Machine-learning estimates, not calculations

Formula; Case; Method; Remark; Result
monoclinic HfO2; nearest-neighbor pair of an extra, interstitial iron atom and tellurium substituting for oxygen; estimated HSE06; -; energy released by the reaction Te_O(0) + Fe_i(-2) → Te_O–Fe_i(-2) 0.99 eV
4H-SiC; O at a Si site beside substitutional In on the C sublattice; surrogate HSE06; shallow levels aren't counted; ε(+1/0) referenced to the valence band edge 1.29 eV
tetragonal ZrO2; In substituting Zr and migrating via a Zr vacancy, q = -5; ML-estimated HSE06; -; migration energy 2.77 eV